Calculated results with some random noise added

Calculations on a nearest-neighbor pair of N in place of one O atom and Hf at an Y site in bixbyite Y2O3 with approximate HSE06 yield a +3/+1 thermodynamic level (from VBM) of 1.32 eV.
Calculations on a complex of Zr at a site normally held by Al and a single Zn atom replacing Al at nearest-neighbour separation in alpha-Al2O3 (space group R-3c) with approximate HSE06 yield an energy of the +1/0 transition above the valence band top of 0.69 eV.
With approximate HSE06, we obtain for Y on Hf's site next to Zr on Hf's site in monoclinic HfO2 (space group P21/c) a E(+1/0) − E_VBM of -0.06 eV.
With approximate HSE06, we obtain for the S_C substitutional defect immediately neighbouring S on the C sublattice in cubic diamond (C) a ε(0/-1) referenced to the valence band edge of 4.36 eV.